Estimated by a model fitted to DFT

With surrogate HSE06, we obtain for the Fe_Hf–Sn_Hf pair in monoclinic HfO2 (P21/c) a binding energy of the complex ((Fe_Hf–Sn_Hf)′′ from Fe_Hf′′ + Sn_Hf^×, positive = bound) of 0.08 eV.
Calculations on the F_C–K_Si pair in 4H-SiC with ML-estimated HSE06 yield a binding energy of the complex (neutral pair from neutral constituents, positive = bound) of 6.42 eV.
Calculations on the Ti_Zr–Ti_Zr pair in monoclinic ZrO2 with ML-predicted HSE06 yield a binding energy of the complex ((Ti_Zr–Ti_Zr)′ from Ti_Zr′ + Ti_Zr^×, positive = bound) of 0.14 eV.